Surrogate-model predictions

The Zn–vacancy complex (ZnCa–VF) in fluorite CaF₂ was studied in ML-hybrid DFT (HSE06), where its pair binding energy (> 0 is attractive) for Zn(Ca) (q = 0) + v(F) (q = 0) -> (Zn(Ca)–v(F)) (q = 0) equals 0.9 eV.

Within estimated hybrid DFT (HSE06), the K–Mn complex (K(Al)–Mnᵢ) in alpha-Al₂O₃ is found to have a pair binding energy (> 0 is attractive) for K(Al) (q = -2) + Mnᵢ (q = -1) -> (K(Al)–Mnᵢ) (q = -3) of -0.36 eV.

Within estimated hybrid DFT (HSE06), the Te–Co complex (Te(O)–Coᵢ) in C-type Sc₂O₃ is found to have a pair binding energy (> 0 is attractive) for Te(O) (q = +1) + Coᵢ (q = +2) -> (Te(O)–Coᵢ) (q = +3) of 0.21 eV.

Within surrogate hybrid DFT (HSE06), the Zn–N complex (Zn(Al)–Nᵢ) in wurtzite AlN [P6₃mc, hexagonal] is found to have a pair binding energy (> 0 is attractive) for Zn(Al) (q = -1) + Nᵢ (q = -3) -> (Zn(Al)–Nᵢ) (q = -4) of -1.28 eV.

The Lu–N complex (Lu(Hf)–Nᵢ) in ferroelectric orthorhombic HfO₂ was studied in estimated hybrid DFT (HSE06), where its pair binding energy (> 0 is attractive) for Lu(Hf) (q = 0) + Nᵢ (q = +3) -> (Lu(Hf)–Nᵢ) (q = +3) equals 0.94 eV.

The Se–Be complex (Se(As)–Beᵢ) in CuAu-I ordered InGaAs₂ [P4̄m2, tetragonal] (atomically ordered alloy) was studied in estimated hybrid DFT (HSE06), where its pair binding energy (> 0 is attractive) for Se(As) (q = +1) + Beᵢ (q = +2) + 2 e⁻ -> (Se(As)–Beᵢ) (q = +1) equals -0.22 eV.

The Cl–Mn complex (Cl(Se)–Mnᵢ) in zinc-blende ZnSe was studied in surrogate hybrid DFT (HSE06), where its pair binding energy (> 0 is attractive) for Cl(Se) (q = +1) + Mnᵢ (q = 0) -> (Cl(Se)–Mnᵢ) (q = +1) equals 0.27 eV.

Within ML-estimated hybrid DFT (HSE06), the As–O complex (AsIn–OP) in zinc-blende InP [F4̄3m, cubic] is found to have a pair binding energy (> 0 is attractive) for As(In) (q = 0) + O(P) (q = 0) -> (As(In)–O(P)) (q = 0) of 1.18 eV.

The Ta–Zn complex (TaTi–ZnTi) in anatase (TiO₂) was studied in ML-estimated hybrid DFT (HSE06), where its pair binding energy (> 0 is attractive) for n-type limit, E_F = E_c equals 0.27 eV.

The Nb–Zr complex (NbSn–ZrSn) in rutile SnO₂ was studied in ML-hybrid DFT (HSE06), where its pair binding energy (> 0 is attractive) for Nb(Sn) (q = +1) + Zr(Sn) (q = 0) -> (Nb(Sn)–Zr(Sn)) (q = +1) equals 0.17 eV.

Within estimated hybrid DFT (HSE06), the Cl–In complex (ClO–InZn) in wurtzite ZnO is found to have a pair binding energy (> 0 is attractive) for Cl(O) (q = +1) + In(Zn) (q = +1) -> (Cl(O)–In(Zn)) (q = +2) of -0.79 eV.

The Y–Zn complex (YZr–ZnZr) in monoclinic ZrO₂ [P2₁/c, monoclinic] was studied in surrogate hybrid DFT (HSE06), where its pair binding energy (> 0 is attractive) for E_F = E_v + E_g/2 equals -0.2 eV.